orthorhombic La₂MoN₃ (Immm, no. 71) by ML-r2SCAN -> unscreened plasma frequency ωp from the r²SCAN functional 3.22 eV
monoclinic ZnBe₂Se₃ (Cc, no. 9), Al_Be defect by an ML model of the study of a defect (r2SCAN, against HSE06's band edges, with one trapped carrier's self-interaction removed) (remark: further charges may be stable) -> defect formation energy E_f (EF at midgap, most favorable chemical potentials) 0.28 eV
orthorhombic LiYGe₆Se₅S₃ (Pmn2₁, no. 31), As_Se defect, at the defect's most favorable μ limit by ML-r2SCAN with HSE06 band edges (remark: further charges may be stable) -> ΔHf (EF = E_VBM + Eg/2) 0.51 eV
Ge0.9375Sn0.0625/In0.25Al0.75P on InAs(001) by ML-HSE06 with spin–orbit coupling (remark: this method failed a lab check) -> conduction band offset of In₀.₂₅Al₀.₇₅P with respect to Ge₀.₉₃₇₅Sn₀.₀₆₂₅ 0.47 eV
glassy Ge₆₁In₂₀Se₁₃Si₆ by ML-r2SCAN (remark: a learned potential made the glass) -> static dielectric constant 25.8
OsB₂ deposited on GaN (0001) by ML-r2SCAN with HSE06 band edges (remark: this method failed a lab check) -> n-type Schottky barrier height 0.97 eV
Ir(001) on Ti-ended Ti3AlC2(0001) (312 MAX structure) by ML-r2SCAN+rVV10 (remark: this method failed a lab check) -> ideal work of separation (W_sep) 6.53 J/m²
cubic CdS (100) on cubic SrTiO₃ (110), coincidence cell 3 by ML-r2SCAN+rVV10 with HSE06 band edges -> valence band offset of CdS with respect to SrTiO₃ 1.15 eV
TaB2Mo4O12 (I-4), at 300 K by ML-r2SCAN+U -> isotopically pure κph 14.6 W/m-K
Cr-doped Au at 700 K by ML-r2SCAN -> intergranular segregation free energy -0.10 eV
Sr10Li2Y2Ga16S37 (C222) by ML-r2SCAN -> me* 0.52 m₀
NaLa2AsO6 (P21/c) by ML-r2SCAN -> estimated band-gap energy 4.58 eV